Q: What does ML-r²SCAN+rVV10 give for amorphous molybdenum-silicon-nitrogen-hydrogen (5 at.% Mo, 81 at.% Si, 7 at.% N and 7 at.% H, density 1.474 g/cm³) (remark: a learned potential made the glass)?
A: The formation energy is 0.26 eV per atom.

Task: estimate the ML-r²SCAN+rVV10 result for amorphous Hf/Sn-doped In2O3 (10 cation % Hf and 10 cation % Sn) (remark: a learned potential made the glass).
Answer: formation energy -2.00 eV per atom